| compound | symmetry | case | theory | remark | charge-state 0 formation energy (E_F at the VB maximum) [eV] |
|---|---|---|---|---|---|
| Be2Ge2AsP3 | C2, no. 5 | antisite P on the As sublattice, in the growth that favours it most | ML-r2SCAN with HSE06 band edges | further charges may be stable | 0.00 |
| InLa3S6 | Pmm2, no. 25 | Sn at the In position, in the growth that favours it most | ML-r2SCAN with HSE06 band edges | further charges may be stable | 0.55 |
| HgZnS2 | Pmn21 | Li on Hg's site, in the growth that favours it most | ML-r2SCAN with HSE06 band edges | further charges may be stable | 0.71 |
| Al4BaS7 | Pmn21, no. 31 | Mn at the Al position, in the growth that favours it most | ML-r2SCAN with HSE06 band edges | further charges may be stable | 0.72 |
| beta-iron disilicide | - | Ge at the Si position, in the growth that favours it most | ML-r2SCAN with HSE06 band edges | further charges may be stable | 0.37 |
| CuZn2GaSe4 | I-42m | Mg on Cu's site, in the growth that favours it most | ML-r2SCAN with HSE06 band edges | further charges may be stable | 1.21 |
| Cu3Ag3P2S8 | P1, no. 1 | N at the S position, in the growth that favours it most | ML-r2SCAN with HSE06 band edges | further charges may be stable | 2.50 |
| WSnAg6Se8 | F-43m, no. 216 | W monovacancy, in the growth that favours it most | ML-r2SCAN with HSE06 band edges | further charges may be stable | 1.69 |
| SnS (tin monosulfide) | Pnma, no. 62 | Sn monovacancy, in the growth that favours it most | ML-r2SCAN+rVV10 with HSE06 band edges | further charges may be stable | 1.74 |
| GaY14LaN16 | P3m1, no. 156 | antisite N on the Ga sublattice, in the growth that favours it most | ML-r2SCAN with HSE06 band edges | further charges may be stable | 4.44 |
| SmRbO2 | R-3m, no. 166 | N at the O position, in the growth that favours it most | ML-r2SCAN with HSE06 band edges | further charges may be stable | 2.28 |
| CaZn2As2 | P-3m1 | Ca on Zn's site, in the growth that favours it most | ML-r2SCAN+rVV10 with HSE06 band edges | further charges may be stable | 1.17 |
| BiZnSr2P | P21/m, no. 11 | H in an interstitial position, in the growth that favours it most | ML-r2SCAN+rVV10 with HSE06 band edges | further charges may be stable | 1.09 |
| Bi2DyO4I | P4/mmm, no. 123 | F at the O position, in the growth that favours it most | ML-r2SCAN with HSE06 band edges | further charges may be stable | 0.82 |
| Sn2CdBeAs4 | I-4, no. 82 | Al at the Sn position, in the growth that favours it most | ML-r2SCAN with HSE06 band edges | further charges may be stable | 0.52 |
| MnCu2GeTe3Se | Cm, no. 8 | Mn monovacancy, in the growth that favours it most | ML-r2SCAN+rVV10 with HSE06 band edges | further charges may be stable | 1.13 |
| TiCdCuAgSe4 | I-4, no. 82 | Ag monovacancy, in the growth that favours it most | ML-r2SCAN+rVV10 with HSE06 band edges | further charges may be stable | 0.87 |
| NbBa3NaO6 | R-3c, no. 167 | interstitial Nb, in the growth that favours it most | ML-r2SCAN with HSE06 band edges | further charges may be stable | 4.69 |
| PtP2 (platinum diphosphide) | Pa-3, no. 205 | Ge at the P position, in the growth that favours it most | ML-r2SCAN with HSE06 band edges | further charges may be stable | 0.91 |
| GaBa3N3 | P63/m, no. 176 | Mg at the Ga position, in the growth that favours it most | ML-r2SCAN with HSE06 band edges | further charges may be stable | 1.66 |
| Ca3Sr2As4 | P21/c, no. 14 | interstitial Sr, in the growth that favours it most | ML-r2SCAN+rVV10 with HSE06 band edges | further charges may be stable | 3.83 |
| Ge7Si9 | Pm | Pd on Ge's site, in the growth that favours it most | ML-r2SCAN with HSE06 band edges | further charges may be stable | 2.04 |
| SnAl2MgAs4 | I-42m, no. 121 | Bi at the Mg position, in the growth that favours it most | ML-r2SCAN+rVV10 with HSE06 band edges | further charges may be stable | 1.57 |
| CaO (calcium oxide) | Fm-3m, no. 225 | H in an interstitial position, in the growth that favours it most | ML-r2SCAN with HSE06 band edges | further charges may be stable | 3.22 |